Calculated results with some random noise added

Q: What does approximate HSE06 give for the C_O-La_Hf pair in monoclinic HfO2 (P21/c)?
A: The binding energy (positive if they attract) (C_O(+1) + La_Hf(-1) → C_O–La_Hf(0)) is 1.15 eV.